Rough figures, taken from calculations and perturbed at random

monoclinic HfO2, C at an O site next to C in place of one O atom / approximate HSE06 (remark: C_O–C_O(+6) may not be converged; C_O–C_O(+4) has rearranged away from the named sites; a level of C_O–C_O may be missing) / transition level above valence band (+6/+4): 2.67 eV